Estimates from a network trained on simulations:

- Rb2(SH)Br [P21/m]: ML-r2SCAN+rVV10 bulk modulus K 14.2 GPa
- TaNb2Ga2C2 [P6_3/mmc]: ML-DFT (r2SCAN) bulk modulus K 185 GPa
- Ca3Pt8In4 [P6_3mc]: ML-DFT-PBEsol bulk modulus K 126 GPa
- Zn2Al2S5 [P-3m1]: ML-r2SCAN+rVV10 bulk modulus K 45.7 GPa
- Bi7IrP8S24 [P1]: ML-r2SCAN+rVV10 bulk modulus K 31.5 GPa
- Ca3AlV8O16 [P-4m2]: ML-DFT (r2SCAN) bulk modulus K 170 GPa
- TiPu5C6 [C2/m]: ML-DFT-PBEsol bulk modulus K 178 GPa
- BeZnCr4S8 [F-43m]: ML-DFT (r2SCAN) bulk modulus K 96 GPa
- BiInO4 [P21/c]: ML-DFT (r2SCAN) bulk modulus K 153 GPa
- KGeTaO5 [P-1]: ML-DFT (r2SCAN) bulk modulus K 74 GPa
- Cu2AgP6 [P2_1/c]: ML-r2SCAN+D4 bulk modulus K 85 GPa
- Sc2Zn3Al [Fmmm]: ML-DFT (r2SCAN) bulk modulus K 86 GPa
- Zr3P [P6_322]: ML-DFT (r2SCAN) bulk modulus K 126 GPa
- CdZn4S5 [Imm2]: ML-r2SCAN+rVV10 bulk modulus K 77 GPa
- Mg2AgSbS4 [P-3m1]: ML-DFT (r2SCAN) bulk modulus K 66 GPa
- Rh4Au3Sn [P4/mmm]: ML-DFT (r2SCAN) bulk modulus K 195 GPa
- Tm4Cd3Ga3Cu3S15 [P-4]: ML-r2SCAN+rVV10 bulk modulus K 76 GPa
- HfSnTe4 [Cmc21]: ML-DFT (r2SCAN) bulk modulus K 19.3 GPa
- Y4RhGa [P4/mcc]: ML-DFT (r2SCAN) bulk modulus K 63 GPa
- CaSn2(OH)6 [R-3]: ML-DFT (r2SCAN) bulk modulus K 16.5 GPa
- NaSc2RuO7 [Cmcm]: ML-DFT (r2SCAN) bulk modulus K 123 GPa
- Fe2GeTe5 [Cmcm]: ML-r2SCAN+U bulk modulus K 22.6 GPa
- Hf2Cu5Ag5Sb2 [I41/acd]: ML-DFT (r2SCAN) bulk modulus K 113 GPa
- Cd2Al2Te5 [C2]: ML-r2SCAN+rVV10 bulk modulus K 32.5 GPa